Output of a DFT surrogate for materials that may not exist (not first-principles results):

With ML-RPBE, we obtain for the (11-1) surface plane of V5TiC6 (C2/m) an adsorption energy of CH3 by RPBE of 0.8 eV.
With ML-r2SCAN meta-GGA, we obtain for RhTi on amorphous Al2O3 with 4.5 O/nm² between them (remark: a learned potential made the glass) a unrelaxed work of separation of 3.0 J/m².
Calculations on amorphous (SiO2)0.667(La2O3)0.213(Ta2O5)0.12 with an ML model of a learned potential yield a density of 4.7 g/cm³.
With ML-HSE06 hybrid DFT, we obtain for amorphous Si32As24Se38Te6 (remark: a learned potential made the glass) an estimated gap without tail states of 2.3 eV.
Calculations on Hf2Ni/InAlP2(110) with ML-r2SCAN meta-GGA yield an interface energy of -0.2 J/m².
With ML-r²SCAN+rVV10, we obtain for LiIn2GeSb (I212121) a bulk modulus of 45 GPa.
With ML-r2SCAN meta-GGA, we obtain for Ti3HfSi2Sb6 (P-3m1) a shear modulus of 53 GPa.
Calculations on a neutral rhodium-site vacancy in RhNb2C (P63/mmc) (μ_Rh at the Rh-rich limit) with ML-r2SCAN meta-GGA yield a formation energy of 2.2 eV.